Values estimated by a neural network for known or invented materials (not simulated directly):

Crystal & Space group & Theory & Static dielectric constant \\
\hline
Rb$_{8}$Sr$_{3}$MgBr$_{12}$Cl$_{4}$ & Cmce & ML-r2SCAN meta-GGA & 6.2 \\
Zn$_{2}$SiO$_{4}$ & P4$_{3}$22 & ML-r2SCAN meta-GGA & 9 \\
Ta6TiNi4PoO23 & Cmce & ML-r²SCAN+U and HSE06 & 33 \\
Ca3Ga2S6 & R3 & ML-r²SCAN and r²SCAN+rVV10 & 11 \\
ZrV$_{3}$BiP$_{6}$O$_{24}$ & P1 & ML-r²SCAN and HSE06 & 12 \\
Sr$_{3}$Si$_{3}$Ge$_{5}$As$_{10}$ & I4/mcm & ML-r²SCAN+rVV10 and PBEsol+U & 17 \\
Be$_{3}$HgTe$_{4}$ & P$\bar{4}$3m & ML-r²SCAN+rVV10 & 11 \\
Ba$_{2}$Ti$_{3}$O$_{8}$ & C2/c & ML-r²SCAN+U and HSE06 & 28 \\
Cu$_{2}$MnNb$_{2}$O$_{8}$ & Pc & ML-r²SCAN+U, with HSE06's ε∞ & 24 \\
CaBe2Cd7O10 & C2/m & ML-r²SCANh & 15 \\
BaSiF$_{6}$ & Fm$\bar{3}$m & ML-r2SCAN meta-GGA & 4.7 \\
RbMgNiF$_{6}$ & P3m1 & ML-HSE06 hybrid DFT & 5.8 \\
K$_{2}$Li$_{14}$Hf$_{3}$O$_{14}$ & C222$_{1}$ & ML-r2SCAN meta-GGA & 11 \\
Y$_{3}$HoAl$_{6}$V$_{3}$S$_{18}$ & P2$_{1}$/m & ML-r2SCAN meta-GGA & 14 \\
MoO3 & P-1 & ML-r²SCANh & 25 \\
Ba3As6O11F2 & P21 & ML-r2SCAN meta-GGA & 10 \\
GaTaO4 & Cmc21 & ML-r²SCAN+U and HSE06 & 24 \\
NaBaI$_{3}$ & P2$_{1}$/c & ML-r²SCAN+rVV10 and PBEsol & 9 \\
Li$_{2}$MnTeS$_{4}$ & I$\bar{4}$ & ML-r²SCAN and HSE06 & 10 \\
BaMnSi$_{3}$O$_{9}$ & P$\bar{6}$c2 & ML-r²SCAN+U and HSE06 & 8 \\
SrHf6O13 & P-1 & ML-r²SCANh & 17 \\
Sn2SrCrO6 & P-1 & ML-r²SCAN and r²SCAN+rVV10 & 11 \\
Ga7AlO12 & P-1 & ML-r2SCAN meta-GGA & 11 \\
V$_{3}$Cu$_{6}$Ag$_{2}$O$_{10}$ & Cc & ML-r²SCANh & 12 \\
CsBF$_{4}$ & Pnma & ML-r2SCAN meta-GGA & 5.0 \\
FeB$_{3}$O$_{6}$ & P4bm & ML-r2SCAN meta-GGA & 8 \\
EuGd(PO$_{4}$)$_{2}$ & I$\bar{4}$m2 & ML-r2SCAN meta-GGA & 11 \\
LiYSnO4 & P21/c & ML-HSE06 hybrid DFT & 13 \\
Mg$_{5}$V$_{4}$O$_{15}$ & P$\bar{1}$ & ML-r2SCAN meta-GGA & 10 \\
Sr$_{2}$ZnAsP & Pmmn & ML-r²SCAN and r²SCAN+rVV10 & 17 \\
LaSbO$_{4}$ & I4$_{1}$/a & ML-PBEsol+U & 16 \\
RbGa$_{3}$Te$_{4}$ & P2/m & ML-r²SCAN and r²SCAN+rVV10 & 11 \\